Estimates from a network trained on simulations (not first-principles results)

| formula | symmetry | system | theory | remark | result |
|---|---|---|---|---|---|
| calcium copper phosphide (CaCu2P2) | P3_221 | V_Ca, in the growth that favours it most | ML-r2SCAN with HSE06 band edges | further charges may be stable | formation energy with the Fermi level at midgap 0.80 eV |
| scheelite ZrGeO4 | - | Ti_Zr, in the growth that favours it most | ML-r2SCAN with HSE06 band edges | further charges may be stable | formation energy with the Fermi level at midgap 1.21 eV |
| Ca2MgSi2O7 | C2/c | V_Mg, in the growth that favours it most | ML-r2SCAN with HSE06 band edges | further charges may be stable | formation energy with the Fermi level at midgap 1.60 eV |
| calcium gallium arsenide (Ca5Ga2As6) | Pbam | H_i, in the growth that favours it most | ML-r2SCAN with HSE06 band edges | further charges may be stable | formation energy with the Fermi level at midgap 1.20 eV |
| GeN2 | Pa-3 | Al_Ge | an ML model of the study of a defect (r2SCAN, against HSE06's band edges) | further charges may be stable | E_form (mid-gap Fermi level, growth conditions favoring the defect) -0.91 eV |
| Sc2Mo3O12 | Pbcn | interstitial H | an ML model of the study of a defect (r2SCAN, against HSE06's band edges, with one trapped carrier's self-interaction removed) | further charges may be stable | E_form (mid-gap Fermi level, growth conditions favoring the defect) 0.03 eV |
| ZnAl2GeN4 | P-42m | C_N, in the growth that favours it most | ML-r2SCAN with HSE06 band edges | further charges may be stable | formation energy with the Fermi level at midgap 2.89 eV |
| Ca2ScSbO6 | P2_1/c | Pr_Ca, in the growth that favours it most | ML-r2SCAN with HSE06 band edges | further charges may be stable | formation energy with the Fermi level at midgap -0.40 eV |